Machine-learning estimates, not calculations

ML-estimated r²SCAN run on La2O3 in P-3m1, diffusion of interstitial zirconium, hexagonal, charge state +2 finished: migration barrier = 1.7 eV
ML-predicted HSE run on MgO in Fm-3m, vacancy-mediated titanium diffusion on the magnesium sublattice, rock-salt, charge state -2 finished: migration barrier = 2.53 eV
estimated r²SCAN run on In2O3 in Ia-3, vacancy-mediated copper diffusion on the indium sublattice, bixbyite, charge state -5 finished: migration barrier = 1.84 eV
ML-HSE run on Ge in Fd-3m, diffusion of interstitial hafnium, diamond-cubic, charge state 0 finished: migration barrier = 1.89 eV
surrogate r²SCAN run on NiSi2 in Fm-3m, vacancy-mediated zinc diffusion on the silicon sublattice, fluorite-type finished: migration barrier = 1.75 eV
estimated r²SCAN run on Rh in Fm-3m, vacancy-mediated selenium diffusion on the rhodium sublattice, fcc finished: migration barrier = 1.52 eV
ML-predicted r²SCAN run on SiC in P63mc, Ni migration by the interstitial mechanism, 4H, charge +2 finished: migration barrier = 2.38 eV
ML-r²SCAN run on TaN in P-6m2, vacancy-mediated sodium diffusion on the tantalum sublattice, WC-type finished: migration barrier = 3.5 eV